Surrogate-model predictions (not simulated directly)

| Formula | Space group | Method | Remark | Result |
|---|---|---|---|---|
| ZnxCd1−xS (x = 0.5)/Si1−xGex (x = 0.4375) interface on Si0.3125Ge0.6875(001) | - | ML-HSE06 + spin-orbit coupling | this method failed a lab check | valence band discontinuity ΔEv (positive if higher in Zn0.5Cd0.5S) -1.6 eV |
| orthorhombic La2IrPdSi4 | No. 38 | ML-r2SCAN meta-GGA | - | bulk modulus 120 GPa |
| (01-12)-oriented rhombohedral calcium titanium trioxide surface | No. 148 | ML-r2SCAN+rVV10 | - | ionization energy 5.7 eV |
| (2-1-12)-oriented trigonal MnCr2VTe6 surface | No. 162 | ML-r2SCAN meta-GGA | - | surface energy 0.4 J/m² |